Rb₂Te₂Zn (space group Ibam, No. 72) | ML-r2SCAN | high-frequency dielectric constant ε_∞ (r2SCAN): 4.41
Sr3V3Fe2Bi2O14 (space group Pnma) | ML-HSE06, on the structure from r2SCAN+U | ε_∞: 5.74
BaLi2SnSeS3 (space group P1) | ML-HSE06 | ε_∞: 4.53
BaO₂₄Sn₇Ti₈ (space group R3, No. 146) | ML-r2SCAN | ε_∞: 5.53
SbNbO4 (space group Pnn2) | ML-HSE06 | ε_∞: 5.13
Ru₂SSeTe₂ (space group P2₁, No. 4) | ML-r2SCAN | high-frequency dielectric constant ε_∞ (r2SCAN): 16.4
CoInO₆S (space group Pc, No. 7) | ML-HSE06 | ε_∞: 4.37
I₈K₂Sn₄Te (space group I4/m, No. 87) | ML-HSEsol | ε_∞: 5.76
Li₂MnO₈SrV₂ (space group P-3, No. 147) | ML-HSE06 | ε_∞: 3.65
SrTe3O7 (space group P21/c) | ML-r2SCAN | ε_∞: 4.00
Be3AlAsS3 (space group Pmn21) | ML-HSEsol | ε_∞: 5.61
C₃H₉ClOPdS (space group P2₁/c, No. 14) | ML-r2SCAN and r2SCAN+rVV10 | ε_∞: 3.11